Estimated by a model fitted to DFT

At the ML-estimated HSE level, a defect pair of the vanadium interstitial and the Be interstitial in cubic Sc₂O₃ shows a binding energy (positive if they attract) (Be_i(+2) + vanadium_i(+1) → Be_i–vanadium_i(+3)) of -0.16 eV.
According to ML-HSE, Oᵢ-F_O in rutile (TiO₂) has a binding energy (positive if they attract) (F_O(+1) + O_i(-2) → F_O–O_i(-1)) of 0.45 eV.
According to ML-estimated HSE, Be on Zr's site next to W on Zr's site in monoclinic ZrO2 (P21/c) has a binding energy (positive if they attract) (Be_Zr(-2) + W_Zr(+2) → Be_Zr–W_Zr(0)) of 1.27 eV.
At the ML-predicted HSE level, a defect pair of the vanadium interstitial and a substitutional Te impurity in Si shows a binding energy (positive if they attract) (between neutral defects) of 0.98 eV.
At the ML-predicted HSE level, Sn_C-Ge_Si in 4H-SiC shows a binding energy (positive if they attract) (Ge_Si(0) + Sn_C(+1) → Ge_Si–Sn_C(+1)) of -0.07 eV.
At the surrogate HSE level, Sn_W-N_S in tungstenite (WS₂) (P6₃/mmc) shows a binding energy (positive if they attract) (Fermi level at the valence band's top) of 0.13 eV.
According to ML-predicted HSE, Ti on Y's site next to interstitial Ni in cubic Y2O3 (Ia-3) has a binding energy (positive if they attract) (Ti_Y(+1) + Ni_i(0) → Ti_Y–Ni_i(+1)) of 0.65 eV.
At the ML-estimated HSE level, Zn_Ga-Al_Ga in GaAs shows a binding energy (positive if they attract) (between neutral defects) of 0 eV.
At the ML-HSE level, Cl on O's site next to interstitial vanadium (V, which isn't a vacancy) in theta-Al2O3 (C2/m) shows a binding energy (positive if they attract) (Cl_O(-1) + vanadium_i(0) → Cl_O–vanadium_i(-1)) of 0.98 eV.
At the ML-HSE level, Mo on La's site next to a vacancy of La in hexagonal La2O3 (P-3m1) shows a binding energy (positive if they attract) (Mo_La(+1) + v_La(-3) → Mo_La–v_La(-2)) of 0.63 eV.
According to ML-estimated HSE, Liᵢ-Mo_Hf in m-HfO₂ has a binding energy (positive if they attract) (Mo_Hf(0) + Li_i(+1) → Mo_Hf–Li_i(+1)) of 0.13 eV.
At the ML-predicted HSE level, a vacancy of O next to interstitial Zn in wurtzite ZnO (P63mc) shows a binding energy (positive if they attract) (between neutral defects) of 0.85 eV.
According to ML-estimated HSE, Mo_Be-B_Be in bromellite (BeO) has a binding energy (positive if they attract) (B_Be(-1) + Mo_Be(-2) → B_Be–Mo_Be(-3)) of 1.73 eV.
At the estimated HSE level, Te_N-Li_Al in AlN shows a binding energy (positive if they attract) (between neutral defects) of 6.93 eV.
According to ML-HSE, Ta_Ge-P_Ge in Ge has a binding energy (positive if they attract) (Fermi level at the conduction band's bottom) of 0.37 eV.
According to surrogate HSE, Vac_Ge-Vac_Ge in rutile GeO₂ (P4₂/mnm) has a binding energy (positive if they attract) (v_Ge(-3) + v_Ge(-3) → v_Ge–v_Ge(-6)) of -0.9 eV.
According to ML-HSE, P_In-Mo_In in bixbyite In₂O₃ (Ia3̄) has a binding energy (positive if they attract) (Mo_In(+3) + P_In(+2) → Mo_In–P_In(+5)) of -1.03 eV.
At the surrogate HSE level, Liᵢ-C_O in α-quartz SiO₂ shows a binding energy (positive if they attract) (Fermi level at the valence band's top) of -1.64 eV.
According to ML-predicted HSE, Ta on Si's site next to interstitial Cl in ZrSiO4 (I41/amd) has a binding energy (positive if they attract) (Ta_Si(+1) + Cl_i(+1) → Ta_Si–Cl_i(+2)) of 0.12 eV.
At the surrogate HSE level, Mg on Mo's site next to interstitial Cl in 2H-MoS2 (P63/mmc) shows a binding energy (positive if they attract) (between neutral defects) of 2.14 eV.
At the estimated HSE level, Vac_Zn-Si_Zn in cubic ZnS shows a binding energy (positive if they attract) (Si_Zn(+2) + v_Zn(-2) → Si_Zn–v_Zn(0)) of 1.92 eV.
At the ML-predicted HSE level, S_O-B_Si in zircon-type HfSiO₄ shows a binding energy (positive if they attract) (between neutral defects) of 2.13 eV.
According to ML-HSE, interstitial Cu next to interstitial Fe in beta-Ga2O3 (C2/m) has a binding energy (positive if they attract) (Fermi level at mid-gap) of -0.14 eV.
At the ML-HSE level, Liᵢ-Fᵢ in GaN shows a binding energy (positive if they attract) (F_i(+1) + Li_i(+1) → F_i–Li_i(+2)) of 0.01 eV.